Estimates for ideal, clean interfaces

When tungsten carbide (101̄0) [P6̄m2]/LaPt₂(100) [Fd3̄m] is calculated with ML-estimated r2SCAN+rVV10, the work of separation per unit area is 3.26 J/m2.
We ran ML-estimated r2SCAN+rVV10 on bismuth iridate (111) [Fd3̄m]/lithium(110) [Im3̄m] and found that its work of separation per unit area is 3.26 J/m2.
We ran ML-estimated r2SCAN+rVV10 on Bi₂OS₂(001) [P4/nmm]/copper indium sulfide (110) [I4̄2d] and found that its work of separation per unit area is 0.39 J/m2.
When tungsten(110) [Im3̄m]/niobium triselenide (101̄) [P2₁/m] is calculated with ML-estimated r2SCAN+rVV10, the work of separation per unit area is 1.95 J/m2.
When the indium(101)–Si-terminated cobalt monosilicide (111) interface is calculated with ML-estimated r2SCAN+rVV10 (remark: this method has passed no lab check, and failed one on pairs that react), the interface separation energy is 2.21 J/m2.
We ran ML-estimated r2SCAN+rVV10 on LaRu₂(110) [Fd3̄m]/TbHg(100) [Pm3̄m] and found that its work of separation per unit area is 3.57 J/m2.
We ran ML-estimated r2SCAN+rVV10 on TiIr₃(110) [Pm3̄m]/antimony selenide (101) [Pnma] (remark: this method failed a lab check: work of separation) and found that its work of separation per unit area is 2.67 J/m2.
When Ti₃Se₄(112̄0) [P6₃/m]/diplatinum silicide (100) [I4/mmm] is calculated with ML-estimated r2SCAN+rVV10, the work of separation per unit area is 0.98 J/m2.
We ran ML-estimated r2SCAN+rVV10 on thallium fluoride (001) [Pbcm]/zinc metasilicate (100) [C2/c] and found that its work of separation per unit area is 0.89 J/m2.
We ran ML-estimated r2SCAN+rVV10 on Cu₃Al(001) [Pmmn]/Ti₅Al₂C₃(0001) [R3̄m] and found that its work of separation per unit area is 4.04 J/m2.
When P-6m2 WN(10-10) on Pmmn Ag3Sn(001) is calculated with ML-estimated r2SCAN+rVV10, the work of separation per unit area is 1.06 J/m2.
When PtIn₂(110) [Fm3̄m]/scandium disilicate (010) [C2/m] is calculated with ML-estimated r2SCAN+rVV10 (remark: this method failed a lab check: work of separation), the work of separation per unit area is 0.92 J/m2.